Machine-learning estimates for real and hypothetical materials (not simulated directly).

ML-r²SCAN run on Cr3 Ni1 Pt1 Se8 in No. 109 finished: formation energy = -0.57 eV/atom
ML-r²SCAN run on gold, dilute Y impurity finished: heat of solution from its element = -2.72 eV
ML-r2SCAN+rVV10 with HSE06 band edges run on monolayer MoS2/ZrSiSe interface (remark: this method failed a lab check) finished: electron barrier = 0.81 eV
ML-r2SCAN+rVV10 run on Sn4 Zn2 Zr3 in No. 66, (101) face finished: work function = 4.31 eV
ML-r2SCAN+U run on Au1 Co1 Ho2 O6 in No. 14 finished: bulk modulus = 182 GPa
ML-r2SCAN+rVV10 with HSE06 band edges run on ordered GeTe0.25Se0.75 in No. 160, Se(Ge) defect, defect formation energy minimized over growth conditions (remark: further charges may be stable) finished: formation energy with Fermi level in mid gap = 0.80 eV
ML-r2SCAN+rVV10 with HSE06 band edges run on rhombohedral NaScO2 (0001) on cubic GaP (110) finished: valence offset (film less substrate) = 0.85 eV
ML-r²SCAN run on Ni2 O6 Sb1 Y1 in No. 14, 300 K finished: isotopically pure lattice thermal conductivity = 4.5 W/(m K)